- amorphous Hf0.7Zr0.3O2 on monolayer MoSe2: ML-r2SCAN with hybrid band edges (remark: a learned potential made the glass; this method failed a lab check) conduction-band offset ΔE_c (Hf₀.₇Zr₀.₃O₂ minus MoSe₂) 1.74 eV
- amorphous GeMgO3 on 4H-SiC: ML-r2SCAN with hybrid band edges (remark: a learned potential made the glass; this method failed a lab check) conduction-band offset ΔE_c (GeMgO₃ minus 4H-SiC) 0.06 eV
- a-TaO₁.₈₂As₀.₄₅–single-layer WS₂ interface: ML-r2SCAN with hybrid band edges (remark: a learned potential made the glass; this method failed a lab check) conduction-band offset ΔE_c (Ta₁O₁.₈₂As₀.₄₅ minus WS₂) 0.64 eV
- a-GaScTe₃–Si interface: ML-r2SCAN with hybrid band edges (remark: a learned potential made the glass; this method failed a lab check) conduction-band offset ΔE_c (GaScTe₃ minus Si) 1.04 eV
- a-Zr₀.₇Sr₀.₃O₁.₇–GaN interface: ML-r2SCAN with hybrid band edges (remark: a learned potential made the glass; this method failed a lab check) conduction-band offset ΔE_c (Zr₀.₇Sr₀.₃O₁.₇ minus GaN) 1.73 eV
- a-Al₀.₇Tb₀.₃O₀.₆N₀.₆–GaN interface: ML-r2SCAN with hybrid band edges (remark: a learned potential made the glass; this method failed a lab check; 4f levels left out) conduction-band offset ΔE_c (Al₀.₇Tb₀.₃O₀.₆N₀.₆ minus GaN) 1.27 eV
- a-Zn₀.₅Hf₀.₅O₀.₉₁N₀.₃₉–Si interface: ML-r2SCAN with hybrid band edges (remark: a learned potential made the glass; this method failed a lab check) conduction-band offset ΔE_c (Zn₀.₅Hf₀.₅O₀.₉₁N₀.₃₉ minus Si) 0.53 eV
- a-Nb₀.₉Sr₀.₁O₂.₃₅–4H-SiC interface: ML-r2SCAN with hybrid band edges (remark: a learned potential made the glass; this method failed a lab check) conduction-band offset ΔE_c (Nb₀.₉Sr₀.₁O₂.₃₅ minus 4H-SiC) -0.20 eV
- a-Sc₀.₇Zr₀.₃O₁.₆₅–4H-SiC interface: ML-r2SCAN with hybrid band edges (remark: a learned potential made the glass; this method failed a lab check) conduction-band offset ΔE_c (Sc₀.₇Zr₀.₃O₁.₆₅ minus 4H-SiC) 0.48 eV
- a-Ti₀.₈Ga₀.₂O₁.₉–single-layer WSe₂ interface: ML-r2SCAN with hybrid band edges (remark: a learned potential made the glass; this method failed a lab check) conduction-band offset ΔE_c (Ti₀.₈Ga₀.₂O₁.₉ minus WSe₂) -0.20 eV
- a-B₀.₆Si₀.₄O₁.₀₃N₀.₄₄–InGaAs₂ interface: ML-r2SCAN with hybrid band edges (remark: a learned potential made the glass; this method failed a lab check) conduction-band offset ΔE_c (B₀.₆Si₀.₄O₁.₀₃N₀.₄₄ minus InGaAs₂) 4.59 eV
- amorphous Y0.8Nb0.2O1.7 on SiGe3: ML-r2SCAN with hybrid band edges (remark: a learned potential made the glass; this method failed a lab check) conduction-band offset ΔE_c (Y₀.₈Nb₀.₂O₁.₇ minus SiGe₃) 1.86 eV
- a-Ti₀.₉Sm₀.₁S₁.₁₉N₀.₅₁–single-layer MoS₂ interface: ML-r2SCAN with hybrid band edges (remark: a learned potential made the glass; this method failed a lab check; 4f levels left out) conduction-band offset ΔE_c (Ti₀.₉Sm₀.₁S₁.₁₉N₀.₅₁ minus MoS₂) 0.54 eV
- amorphous B0.7Ga0.3O1.5 on InP: ML-r2SCAN with hybrid band edges (remark: a learned potential made the glass; this method failed a lab check) conduction-band offset ΔE_c (B₀.₇Ga₀.₃O₁.₅ minus InP) 3.17 eV
- a-Ga₀.₇La₀.₃O₁.₂₉N₀.₁₄–Si interface: ML-r2SCAN with hybrid band edges (remark: a learned potential made the glass; this method failed a lab check) conduction-band offset ΔE_c (Ga₀.₇La₀.₃O₁.₂₉N₀.₁₄ minus Si) 0.53 eV
- a-Ta₀.₉Nb₀.₁O₂.₅–InAs interface: ML-r2SCAN with hybrid band edges (remark: a learned potential made the glass; this method failed a lab check) conduction-band offset ΔE_c (Ta₀.₉Nb₀.₁O₂.₅ minus InAs) 2.47 eV